Predictions of a model fitted to DFT.

a-(B2O3)0.66(Al2O3)0.226(TiO2)0.113
functional: ML-r²SCAN+rVV10
remark: a learned potential made the glass
E_form: -2.7 eV per atom

a-Al20Fe13Ti10B57 (at.%)
functional: ML-r2SCAN
remark: a learned potential made the glass
E_form: -0.2 eV per atom

Co66Si13B21 amorphous alloy (at.%)
functional: ML-r2SCAN
remark: a learned potential made the glass
E_form: -0.1 eV per atom

Fe62Si11B27 amorphous alloy (at.%)
functional: ML-r2SCAN
remark: a learned potential made the glass
E_form: 0.0 eV per atom

a-Ge24Te39Se37 (at.%)
functional: ML-r²SCAN+rVV10
remark: a learned potential made the glass
E_form: -0.1 eV per atom

Ni60La40 amorphous alloy (at.%)
functional: ML-r2SCAN
remark: a learned potential made the glass
E_form: -0.2 eV per atom

a-(Ta2O5)0.667(ZrO2)0.333
functional: ML-r²SCAN+rVV10
remark: a learned potential made the glass
E_form: -3.1 eV per atom

a-Fe77Mo20O3 (at.%, 2.358 g/cm3)
functional: ML-r²SCAN+rVV10
remark: a learned potential made the glass
E_form: 0.3 eV per atom